# Estimates from a network trained on simulations for possibly hypothetical materials (not first-principles results)

In0.25Al0.4375Ga0.3125N/InAlN (In content 18.75%) heterostructure grown on Al0.5Ga0.5N(0001)
functional: ML-HSE06+SOC
remark: this method failed a lab check
conduction-band edge of the second layer above that of the first layer: 0.54 eV

InGaAs (In content 31.25%)/InAlAs (In content 62.5%) heterostructure grown on InP(001)
functional: ML-HSE06+SOC
remark: this method failed a lab check
conduction-band edge of the second layer above that of the first layer: 0.32 eV

CdSe/InAs heterostructure grown on MgSe0.9375Te0.0625(001)
functional: ML-HSE06+SOC
remark: this method failed a lab check
conduction-band edge of the second layer above that of the first layer: -0.20 eV

AlAsSb (Sb content 43.75%)/Al0.375Ga0.625P0.6875Sb0.3125 heterostructure grown on GaAs(001)
functional: ML-HSE06+SOC
remark: this method failed a lab check
conduction-band edge of the second layer above that of the first layer: 0.18 eV

AlGaAs (Al content 87.5%)/InAlP (In content 50%) heterostructure grown on Si0.5Ge0.5(110)
functional: ML-HSE06+SOC
remark: this method failed a lab check
conduction-band edge of the second layer above that of the first layer: -0.04 eV

In0.0625Ga0.9375As0.625Sb0.375/AlAs0.5Sb0.5 on GaSb(001)
functional: ML-HSE06+SOC
remark: this method failed a lab check
conduction-band edge of the second layer above that of the first layer: 0.70 eV

Zn0.875Mg0.125Se0.9375Te0.0625/SiGe (Ge content 93.75%) heterostructure grown on In0.125Al0.875As(001)
functional: ML-HSE06+SOC
remark: this method failed a lab check
conduction-band edge of the second layer above that of the first layer: -0.16 eV

ZnCdSe (Zn content 87.5%)/In0.1875Al0.375Ga0.4375P heterostructure grown on GaP(001)
functional: ML-HSE06+SOC
remark: this method failed a lab check
conduction-band edge of the second layer above that of the first layer: 0.03 eV

AlGaSb (Al content 50%)/AlGaSb (Al content 87.5%) heterostructure grown on InP(001)
functional: ML-HSE06+SOC
remark: this method failed a lab check
conduction-band edge of the second layer above that of the first layer: -0.08 eV

Al0.625Ga0.375As0.5Sb0.5/In0.0625Al0.5625Ga0.375Sb heterostructure grown on In0.375Al0.625Sb(001)
functional: ML-HSE06+SOC
remark: this method failed a lab check
conduction-band edge of the second layer above that of the first layer: 0.39 eV

CdSSe (Se content 87.5%)/MgSTe (Te content 50%) heterostructure grown on Hg0.0625Cd0.9375Se(110)
functional: ML-HSE06+SOC
remark: this method failed a lab check
conduction-band edge of the second layer above that of the first layer: 1.40 eV

In0.5Al0.5As0.8125Sb0.1875/AlGaAs (Al content 12.5%) heterostructure grown on GaSb(001)
functional: ML-HSE06+SOC
remark: this method failed a lab check
conduction-band edge of the second layer above that of the first layer: -0.33 eV

HgZnS (Hg content 56.25%)/AlGaAs (Al content 75%) heterostructure grown on Ge(110)
functional: ML-HSE06+SOC
remark: this method failed a lab check
conduction-band edge of the second layer above that of the first layer: 1.17 eV

InAlSb (In content 25%)/InAlSb (In content 31.25%) heterostructure grown on InAs0.375P0.625(001)
functional: ML-HSE06+SOC
remark: this method failed a lab check
conduction-band edge of the second layer above that of the first layer: -0.01 eV

AlAs0.1875P0.8125/GaAs on Zn0.6875Cd0.3125S(001)
functional: ML-HSE06+SOC
remark: this method failed a lab check
conduction-band edge of the second layer above that of the first layer: 0.37 eV

InP/In0.25Ga0.75P on GaAs(001)
functional: ML-HSE06+SOC
remark: this method failed a lab check
conduction-band edge of the second layer above that of the first layer: 0.40 eV

AlN/In0.3125Al0.6875As0.625Sb0.375 heterostructure grown on In0.875Al0.125As(001)
functional: ML-HSE06+SOC
remark: this method failed a lab check
conduction-band edge of the second layer above that of the first layer: -0.37 eV

In0.0625Al0.9375As0.875Sb0.125/Al0.1875Ga0.8125P0.0625Sb0.9375 heterostructure grown on GaAs(001)
functional: ML-HSE06+SOC
remark: this method failed a lab check
conduction-band edge of the second layer above that of the first layer: 0.11 eV

Si0.78125Ge0.125Sn0.09375/SiSn (Sn content 12.5%) heterostructure grown on Si0.625Ge0.375(001)
functional: ML-HSE06+SOC
remark: this method failed a lab check
conduction-band edge of the second layer above that of the first layer: -0.04 eV

CdSSe (Se content 18.75%)/GaSb heterostructure grown on InP(001)
functional: ML-HSE06+SOC
remark: this method failed a lab check
conduction-band edge of the second layer above that of the first layer: 0.81 eV

In0.6875Al0.1875Ga0.125As/In0.0625Al0.5Ga0.4375Sb heterostructure grown on GaSb(001)
functional: ML-HSE06+SOC
remark: this method failed a lab check
conduction-band edge of the second layer above that of the first layer: 1.10 eV

Ge/In0.1875Al0.8125As0.9375Sb0.0625 heterostructure grown on InP(001)
functional: ML-HSE06+SOC
remark: this method failed a lab check
conduction-band edge of the second layer above that of the first layer: 0.55 eV

SiGe (Ge content 6.25%)/SiGe (Ge content 25%) heterostructure grown on Si0.75Ge0.25(001)
functional: ML-HSE06+SOC
remark: this method failed a lab check
conduction-band edge of the second layer above that of the first layer: 0.15 eV

In0.375Ga0.625As0.5625Sb0.4375/Cd0.875Mg0.125S0.1875Te0.8125 heterostructure grown on InP0.25Sb0.75(001)
functional: ML-HSE06+SOC
remark: this method failed a lab check
conduction-band edge of the second layer above that of the first layer: 0.73 eV

ZnCdSe (Zn content 68.75%)/SiGe (Ge content 43.75%) heterostructure grown on GaP(001)
functional: ML-HSE06+SOC
remark: this method failed a lab check
conduction-band edge of the second layer above that of the first layer: 0.04 eV

Si0.875Ge0.0625Sn0.0625/Si on Si0.78125Ge0.21875(001)
functional: ML-HSE06+SOC
remark: this method failed a lab check
conduction-band edge of the second layer above that of the first layer: -0.13 eV

Al0.875Ga0.125Sb/In0.125Al0.875As0.625Sb0.375 on GaSb(001)
functional: ML-HSE06+SOC
remark: this method failed a lab check
conduction-band edge of the second layer above that of the first layer: -0.33 eV

CdSSe (Se content 43.75%)/In0.125Al0.4375Ga0.4375As heterostructure grown on InP(110)
functional: ML-HSE06+SOC
remark: this method failed a lab check
conduction-band edge of the second layer above that of the first layer: 0.49 eV

In0.5Al0.5As/CdS0.4375Se0.5625 on GaAs(110)
functional: ML-HSE06+SOC
remark: this method failed a lab check
conduction-band edge of the second layer above that of the first layer: -0.65 eV

Zn0.5625Cd0.4375Se/Zn0.8125Cd0.1875Te on Hg0.6875Cd0.3125Se(001)
functional: ML-HSE06+SOC
remark: this method failed a lab check
conduction-band edge of the second layer above that of the first layer: 0.94 eV

In0.75Al0.25As/In0.1875Al0.8125As0.5625Sb0.4375 on AlSb(001)
functional: ML-HSE06+SOC
remark: this method failed a lab check
conduction-band edge of the second layer above that of the first layer: 0.83 eV

GaSb/AlAsSb (Sb content 75%) heterostructure grown on InP(001)
functional: ML-HSE06+SOC
remark: this method failed a lab check
conduction-band edge of the second layer above that of the first layer: -0.06 eV